At the ML-DFT-r2SCAN level, tetragonal Sn2AuPtCa (#129) shows a bare conduction-electron plasma energy Ep of 5.39 eV.
According to ML-DFT-r2SCAN, orthorhombic Ga9Pt2Mg3 (#71) has a bare conduction-electron plasma energy Ep of 5.17 eV.
At the ML-DFT-r2SCAN level, tetragonal BiBe2Ni4Co (#129) shows a bare conduction-electron plasma energy Ep of 4.03 eV.
According to ML-DFT-r2SCAN, tetragonal ZnPd2Zr3 (#99) has a bare conduction-electron plasma energy Ep of 3.31 eV.
At the ML-DFT-r2SCAN level, Mn2FeGa (Fm-3m) shows a bare conduction-electron plasma energy Ep of 3.57 eV.
According to ML-DFT-r2SCAN, tetragonal Ir4TiLa2Ge3 (#115) has a bare conduction-electron plasma energy Ep of 2.83 eV.
According to ML-DFT-r2SCAN, monoclinic Cd8EuSr (#12) has a bare conduction-electron plasma energy Ep of 3.75 eV.
According to ML-DFT-r2SCAN, cubic trivanadium silicide (#223) has a bare conduction-electron plasma energy Ep of 3.50 eV.